Estimates, from a fitted model

Columns: ML-estimated high-frequency permittivity; ML-estimated Debye temperature [kelvins]; ML-estimated bulk modulus [GPa]
NiIn₂Se₄: 8.5, 180, 36.0
La₄N₂O₃: 5.5, 310, 102
Rb2SnH6: 3.21, 200, 11.3
TlCoF₃: 3.08, 310, 77
La2MnMgO6: 4.90, 470, 150
Ca₉ZrCu₆O₁₇: 5.5, 490, 114
Mg₀.₀₈MoNi₀.₉₂O₄: 4.39, 430, 116
As2FeSe4: 11.5, 190, 29.1
CsTlCdO₃: 4.37, 210, 64
RbGaMoS₄: 5.1, 210, 20.4
Ga₀.₉₃Sb₀.₉Hg₀.₀₇Te₀.₁: 14.7, 250, 56
IrFeF₅: 2.92, 280, 51
In₂PtS₄: 7.6, 220, 47.6
CaSmGaO₄: 3.71, 450, 125
Rb₄Ta₂In₂B₂O₁₃: 3.26, 340, 81
Sr₂B₆O₁₁: 2.69, 510, 72
AgH: 7.6, 230, 55
Rb₄Pd₉S₁₄: 6.8, 190, 29.6
NaGa3PbS6: 5.8, 240, 36.4
InLaTe₃: 10.4, 180, 41.7
SrTe2: 8.1, 200, 36.4
MgAs₂: 8.7, 270, 41.1
SnP₁.₄V₀.₆O₆: 3.18, 390, 42.9
Be₃P₂: 8.2, 750, 98